Surrogate-model predictions for possibly hypothetical materials (not first-principles results)

compound	space group	system	method	remark	result
K2Mg(H2P2O7)2·2H2O	P-1, #2	barium substitutional on potassium (Ba_K), growth conditions most conducive to defect formation	ML-r2SCAN with HSE06 band edges	further charges may be stable	formation energy with the Fermi level at midgap 1.14 eV
KNaNb2Al4O4F18	Pnma	K on F's site, in the growth that favours it most	ML-r2SCAN with HSE06 band edges	further charges may be stable	formation energy with the Fermi level at midgap 2.20 eV
scandium sesquioxide	C2/m, #12	manganese substitutional on scandium (Mn_Sc), growth conditions most conducive to defect formation	ML-r2SCAN with HSE06 band edges	further charges may be stable	formation energy with the Fermi level at midgap 0.27 eV
K3AlAs2	P-1	B on As's site, in the growth that favours it most	ML-r2SCAN+rVV10 with HSE06 band edges	further charges may be stable	formation energy with the Fermi level at midgap 2.68 eV
HgZnSe2	Pna2_1, #33	manganese substitutional on zinc (Mn_Zn), growth conditions most conducive to defect formation	ML-r2SCAN+rVV10 with HSE06 band edges	further charges may be stable	formation energy with the Fermi level at midgap -0.07 eV
CuMg2AlSe4	I-42m	Mn on Al's site, in the growth that favours it most	ML-r2SCAN with HSE06 band edges	further charges may be stable	formation energy with the Fermi level at midgap 0.14 eV
Ag2HgSiS4	I-42m	interstitial H, in the growth that favours it most	ML-r2SCAN with HSE06 band edges	further charges may be stable	formation energy with the Fermi level at midgap 0.97 eV
diniobium pentoxide	C2/m, #12	sulfur substitutional on oxygen (S_O), growth conditions most conducive to defect formation	ML-r2SCAN with HSE06 band edges	further charges may be stable	formation energy with the Fermi level at midgap 0.70 eV
In3GaO6	Ia-3	interstitial Os	an ML model of the study of a defect (r2SCAN, against HSE06's band edges)	further charges may be stable	formation energy of the defect with the Fermi level at mid-gap, under growth conditions that favour it 2.25 eV
SrB2S4	P2_1/c, #14	interstitial hydrogen (H_i)	an ML model of the study of a defect (r2SCAN+rVV10, against HSE06's band edges)	further charges may be stable	formation energy of the defect with the Fermi level at mid-gap, under growth conditions that favour it 1.48 eV
Sr3Si8Sb14	P2_1/c, #14	silicon vacancy defect (Vac_Si), growth conditions most conducive to defect formation	ML-r2SCAN with HSE06 band edges	further charges may be stable	formation energy with the Fermi level at midgap 0.86 eV
magnesium titanium trioxide	R-3, #148	manganese substitutional on magnesium (Mn_Mg), growth conditions most conducive to defect formation	ML-r2SCAN with HSE06 band edges	further charges may be stable	formation energy with the Fermi level at midgap -0.86 eV
Ti3SnO8	C222, #21	tin interstitial (Sn_i), growth conditions most conducive to defect formation	ML-r2SCAN with HSE06 band edges	further charges may be stable	formation energy with the Fermi level at midgap -2.05 eV
CaZnO2	Pmc2_1, #26	aluminum substitutional on zinc (Al_Zn), growth conditions most conducive to defect formation	ML-r2SCAN with HSE06 band edges	further charges may be stable	formation energy with the Fermi level at midgap -0.89 eV
TmAsO4	I4_1/amd, #141	nitrogen substitutional on arsenic (N_As), growth conditions most conducive to defect formation	ML-r2SCAN with HSE06 band edges	further charges may be stable	formation energy with the Fermi level at midgap 5.71 eV
C3H6IN3S2	C2/c, #15	interstitial nickel (Ni_i)	an ML model of the study of a defect (r2SCAN, against HSE06's band edges)	further charges may be stable	formation energy of the defect with the Fermi level at mid-gap, under growth conditions that favour it 2.08 eV
yttrium(III) fluoride	P6_3/m, #176	sulfur substitutional on fluorine (S_F), growth conditions most conducive to defect formation	ML-r2SCAN with HSE06 band edges	further charges may be stable	formation energy with the Fermi level at midgap 2.52 eV
Sb2TeSe2	R3m	O on Sb's site	an ML model of the study of a defect (r2SCAN+rVV10, against HSE06's band edges)	further charges may be stable	formation energy of the defect with the Fermi level at mid-gap, under growth conditions that favour it 0.96 eV
yttrium(III) selenite	Pnma, #62	oxygen vacancy defect (Vac_O), growth conditions most conducive to defect formation	ML-r2SCAN with HSE06 band edges	further charges may be stable	formation energy with the Fermi level at midgap 1.37 eV
Cu2GaBS4	I-4, #82	fluorine substitutional on sulfur (F_S), growth conditions most conducive to defect formation	ML-r2SCAN with HSE06 band edges	further charges may be stable	formation energy with the Fermi level at midgap 2.10 eV
zinc hexafluorostannate	R-3, #148	lithium substitutional on zinc (Li_Zn), growth conditions most conducive to defect formation	ML-r2SCAN with HSE06 band edges	further charges may be stable	formation energy with the Fermi level at midgap 0.12 eV
NiHf2O5	Cmcm, #63	nickel-on-hafnium antisite defect (Ni_Hf), growth conditions most conducive to defect formation	ML-r2SCAN with HSE06 band edges	further charges may be stable	formation energy with the Fermi level at midgap 0.72 eV
alumotantite (aluminum orthotantalate)	-	titanium substitutional on tantalum (Ti_Ta), growth conditions most conducive to defect formation	ML-r2SCAN with HSE06 band edges	further charges may be stable	formation energy with the Fermi level at midgap 0.43 eV
Sr3Ca3ZnCdO8	Pm, #6	strontium vacancy defect (Vac_Sr), growth conditions most conducive to defect formation	ML-r2SCAN with HSE06 band edges	further charges may be stable	formation energy with the Fermi level at midgap 0.94 eV